All values below are estimates from a machine-learned model of what the named method would give, not calculations or measurements. Some random noise has been added.

The estimated HSE06 hybrid DFT result for the binding energy (cost of moving the two defects far apart, all species neutral) of the Cd_Mo substitutional defect with the manganese adatom as its nearest neighbour in ML MoSe2 is 2.50 eV.
The short answer is that the estimated HSE06 hybrid DFT pairing energy (> 0 is attractive) for neutral pair from neutral constituents for a calcium-for-zinc substitution paired with a cadmium-for-zinc substitution (Ca_Zn–Cd_Zn) in B4 ZnO is 0.87 eV.
Property: complex binding energy (neutral pair from neutral constituents, isolated defects minus complex); system: the germanium-nickel pair (Ge<sub>Ga</sub>–Ni<sub>Ga</sub>) in gallium(III) antimonide-I; estimated HSE06 hybrid DFT value: 0.7 eV.
The estimated HSE06 hybrid DFT prediction for the complex binding energy (neutral pair from neutral constituents, energy cost of separating the pair) of a Li–Si defect pair (Li_Ti–Si_O) in rutile titanium dioxide is 3.57 eV.
Note that the estimated HSE06 hybrid DFT binding energy (neutral pair from neutral constituents, positive if bound) for a missing Ti atom paired with Y on the Sr site (V<sub>Ti</sub>–Y<sub>Sr</sub>) in antiferrodistortive SrTiO<sub>3</sub> is 3.3 eV.
For the Co_Al-Fe_i associate in wurtzite AlN, the estimated HSE06 hybrid DFT pairing energy (positive = bound) for neutral pair from neutral constituents is about 2.27 eV.
Result for an iron–fluorine defect pair (Fe_Al–F_i) in zinc-blende aluminium arsenide, estimated HSE06 hybrid DFT level, binding energy of the complex for neutral defects (energy cost of separating the pair): 1.27 eV.
We report the estimated HSE06 hybrid DFT binding energy of the complex for neutral defects (energy cost of separating the pair) for a pair made of a nickel atom occupying a gallium lattice site and interstitial nitrogen in GaSb as about 0.9 eV.
The estimated HSE06 hybrid DFT value of the pairing energy (isolated defects minus complex) for neutral pair from neutral constituents for interstitial Mn next to interstitial Ti in C (Fd-3m) is 5.16 eV.
For reference, the estimated HSE06 hybrid DFT binding energy of the complex for neutral pair from neutral constituents (positive if bound) for a defect pair of O at an interstitial site and P-site H in zinc-blende gallium monophosphide is about 2.6 eV.
The estimated HSE06 hybrid DFT prediction for the binding energy (positive if they attract) (between neutral defects) of Ba on Zn's site next to Zr on Zn's site in zinc-blende ZnS (F-43m) is 0.6 eV.
System: a defect pair of interstitial hafnium and beryllium incorporated on the silicon sublattice in sinoite (Si2N2O); functional: estimated HSE06 hybrid DFT; complex binding energy (energy released on pairing) for neutral defects: 6.74 eV.
Note that the estimated HSE06 hybrid DFT pair binding energy (neutral pair from neutral constituents, positive = bound) for a pair made of Li in an interstitial position and vanadium in an interstitial position in rutile GeO2 is 0.6 eV.
Estimated HSE06 hybrid DFT puts the binding energy of the complex (neutral pair from neutral constituents, > 0 is attractive) for a substitutional arsenic impurity at the selenium site next to the palladium interstitial (As(Se)–Pd(i)) in 2H-tungsten diselenide at 1.2 eV.
Estimated HSE06 hybrid DFT puts the binding energy (positive if they attract) (between neutral defects) for Co on Be's site next to interstitial Ag in wurtzite BeO (P63mc) at 1.37 eV.
